Within ML-DFT (r2SCAN), Sr2Ag2O3 in C2/m is found to have a static dielectric constant of 9.9.

FrLa2CuS4 in Cmcm was studied in ML-DFT (r2SCAN), where its static dielectric constant equals 14.3.

Within ML-DFT (r2SCAN), InFe3(BO3)4 in P-1 is found to have a static dielectric constant of 13.3.

CsRuO4(O2)Cl in P1 was studied in ML-DFT (r2SCAN), where its static dielectric constant equals 6.6.

Y2O2(HfN2) in P63/mmc was studied in ML-DFT (r2SCAN), where its static dielectric constant equals 23.2.

zirconium nitride fluoride in Pmmn was studied in ML-PBEsol+U, where its static dielectric constant equals 27.0.

Within ML-r²SCAN and r²SCAN+rVV10, C11H4F3NS in P-6c2 is found to have a static dielectric constant of 3.83.

Within ML-DFT (r2SCAN), BaMg2(PO4)2 in R-3 is found to have a static dielectric constant of 9.0.

Within ML-r²SCAN and HSE06, CuGeTeO6 in P-31c is found to have a static dielectric constant of 10.9.

BaCa2As2 in P-3m1 was studied in ML-r²SCAN and r²SCAN+rVV10, where its static dielectric constant equals 13.3.

Mg2CdSnO4 in I-42m was studied in ML-DFT (r2SCAN), where its static dielectric constant equals 12.5.

Within ML-DFT (r2SCAN), TlBiOSe in P4/nmm is found to have a static dielectric constant of 98.